a-BYO<sub>3</sub>/SiGe gate stack by ML-r²SCAN with hybrid band edges (remark: a learned potential made the glass; this method failed a lab check) -> electron barrier height 2.73 eV
a-Lu<sub>0.8</sub>Be<sub>0.2</sub>O<sub>1.4</sub>/GaN gate stack by ML-r²SCAN with hybrid band edges (remark: a learned potential made the glass; this method failed a lab check) -> electron barrier height 1.53 eV
a-Pr<sub>0.6</sub>B<sub>0.4</sub>O<sub>1.5</sub>/GaN gate stack by ML-r²SCAN with hybrid band edges (remark: a learned potential made the glass; this method failed a lab check; 4f levels left out) -> electron barrier height 2.27 eV
a-Nb<sub>0.8</sub>Si<sub>0.2</sub>O<sub>1.75</sub>N<sub>0.44</sub>/GaN gate stack by ML-r²SCAN with hybrid band edges (remark: a learned potential made the glass; this method failed a lab check) -> electron barrier height 0.58 eV
amorphous DyYO3 on GaN by ML-r²SCAN with hybrid band edges (remark: a learned potential made the glass; this method failed a lab check; 4f levels left out) -> electron barrier height 1.30 eV
a-Al<sub>0.7</sub>Ta<sub>0.3</sub>O<sub>1.54</sub>N<sub>0.17</sub>/GaN gate stack by ML-r²SCAN with hybrid band edges (remark: a learned potential made the glass; this method failed a lab check) -> electron barrier height 1.91 eV
amorphous Be0.6Nb0.4O1.16N0.29 on GaN by ML-r²SCAN with hybrid band edges (remark: a learned potential made the glass; this method failed a lab check) -> electron barrier height 0.72 eV
amorphous Nb0.7Mg0.3O2.05 on GaN by ML-r²SCAN with hybrid band edges (remark: a learned potential made the glass; this method failed a lab check) -> electron barrier height 1.04 eV
a-Zr<sub>0.6</sub>Si<sub>0.4</sub>O<sub>2</sub>/3C-SiC gate stack by ML-r²SCAN with hybrid band edges (remark: a learned potential made the glass; this method failed a lab check) -> electron barrier height 2.41 eV
a-NbTaO<sub>5</sub>/Si gate stack by ML-r²SCAN with hybrid band edges (remark: a learned potential made the glass; this method failed a lab check) -> electron barrier height 0.30 eV
a-Ga<sub>0.9</sub>Ta<sub>0.1</sub>O<sub>1.6</sub>/Ge gate stack by ML-r²SCAN with hybrid band edges (remark: a learned potential made the glass; this method failed a lab check) -> electron barrier height 0.67 eV
a-Ge<sub>0.7</sub>Al<sub>0.3</sub>O<sub>1.85</sub>/SiGe gate stack by ML-r²SCAN with hybrid band edges (remark: a learned potential made the glass; this method failed a lab check) -> electron barrier height 1.05 eV
a-CdO/InP gate stack by ML-r²SCAN with hybrid band edges (remark: a learned potential made the glass; this method failed a lab check) -> electron barrier height -0.63 eV
amorphous Ca1O1.29Si0.14 on GaN by ML-r²SCAN with hybrid band edges (remark: a learned potential made the glass; this method failed a lab check) -> electron barrier height 1.45 eV
a-Lu<sub>0.9</sub>Ca<sub>0.1</sub>O<sub>1.45</sub>/GaN gate stack by ML-r²SCAN with hybrid band edges (remark: a learned potential made the glass; this method failed a lab check) -> electron barrier height 1.33 eV
a-Zr<sub>0.7</sub>Ge<sub>0.3</sub>O<sub>2</sub>/GaN gate stack by ML-r²SCAN with hybrid band edges (remark: a learned potential made the glass; this method failed a lab check) -> electron barrier height 1.57 eV
a-Al<sub>0.6</sub>Tm<sub>0.4</sub>O<sub>1.5</sub>/1L MoS<sub>2</sub> gate stack by ML-r²SCAN with hybrid band edges (remark: a learned potential made the glass; this method failed a lab check; 4f levels left out) -> electron barrier height 2.83 eV
a-Ti<sub>0.9</sub>Ga<sub>0.1</sub>O<sub>1.95</sub>/Ge gate stack by ML-r²SCAN with hybrid band edges (remark: a learned potential made the glass; this method failed a lab check) -> electron barrier height 1.13 eV
amorphous Mg0.7Si0.3O1.3 on monolayer WS2 by ML-r²SCAN with hybrid band edges (remark: a learned potential made the glass; this method failed a lab check) -> electron barrier height 2.77 eV
a-Nb<sub>2</sub>Hf<sub>2</sub>O<sub>9</sub>/4H-SiC gate stack by ML-r²SCAN with hybrid band edges (remark: a learned potential made the glass; this method failed a lab check) -> electron barrier height 0.00 eV
a-Ti<sub>0.8</sub>Y<sub>0.2</sub>O<sub>1.63</sub>N<sub>0.18</sub>/InGaAs<sub>2</sub> gate stack by ML-r²SCAN with hybrid band edges, after melting in r²SCAN (remark: this method failed a lab check) -> electron barrier height 1.46 eV
a-Y<sub>0.8</sub>Si<sub>0.2</sub>O<sub>1.6</sub>/Si gate stack by ML-r²SCAN with hybrid band edges (remark: a learned potential made the glass; this method failed a lab check) -> electron barrier height 1.96 eV
a-Hf<sub>0.8</sub>Tb<sub>0.2</sub>O<sub>1.9</sub>/4H-SiC gate stack by ML-r²SCAN with hybrid band edges (remark: a learned potential made the glass; this method failed a lab check; 4f levels left out) -> electron barrier height 0.73 eV
a-Hf<sub>0.9</sub>Ti<sub>0.1</sub>O<sub>2</sub>/GaAs gate stack by ML-r²SCAN with hybrid band edges (remark: a learned potential made the glass; this method failed a lab check) -> electron barrier height 1.71 eV